Mo2MnSi2(210) slab (#127) | ML-DFT (r2SCAN) | work function 4.6 eV
Ta3Mo2Pt5(101) slab (#131) | ML-DFT (r2SCAN) | work function 4.6 eV
Bi5In2O12(100) slab (#12) | ML-r2SCAN+rVV10 | work function 5.0 eV
Ca3Zr9Al6Hg6Pd4 (Amm2), (111) surface | ML-DFT (r2SCAN) | work function 3.7 eV
Cd6CoZn2(107) slab (#139) | ML-DFT (r2SCAN) | work function 4.1 eV
Hf5AlGe3 (P63/mcm), (10-12) surface | ML-DFT (r2SCAN) | work function 3.9 eV
WSb2(001) slab (#139) | ML-DFT (r2SCAN) | work function 4.5 eV
Hf2CTl(0001) slab (#194) | ML-DFT (PBEsol) | work function 4.5 eV
CsTiTe2(01-18) slab (#166) | ML-r2SCAN+rVV10 | work function 3.0 eV
CePt3 (P63/mmc), (20-21) surface | ML-DFT (r2SCAN) | work function 4.1 eV
Cr2Pd(211) slab (#140) | ML-DFT (r2SCAN) | work function 4.2 eV
ScRh3Al2(10-13) slab (#164) | ML-DFT (r2SCAN) | work function 4.3 eV
Ca2LaCu6 (P6/mmm), (21-31) surface | ML-r2SCAN+rVV10 | work function 3.2 eV
CaScTi3N5 (C2/m), (11-2) surface | ML-DFT (PBEsol) | work function 2.5 eV
ordered Al0.375Ga2.625Ge2(111) slab (#221) | ML-DFT (r2SCAN) | work function 4.5 eV
Mo4Pt(121) slab (#87) | ML-DFT (r2SCAN) | work function 4.7 eV
La3PdGe2(201) slab (#62) | ML-DFT (r2SCAN) | work function 3.0 eV
FeTiAl2(100) slab (#4) | ML-DFT (r2SCAN) | work function 4.2 eV
NaZnGe (Pnma), (010) surface | ML-r2SCAN+rVV10 | work function 3.6 eV
Bi4BC3 (Pmn21), (120) surface | ML-r2SCAN+rVV10 | work function 3.8 eV
Sc2Ni6Si(01-13) slab (#164) | ML-DFT (r2SCAN) | work function 4.2 eV
ReP2(010) slab (#71) | ML-DFT (r2SCAN) | work function 5.0 eV
LaScC2(100) slab (#55) | ML-r2SCAN+rVV10 | work function 2.8 eV
Ta4W3Ru(110) slab (#229) | ML-DFT (r2SCAN) | work function 4.7 eV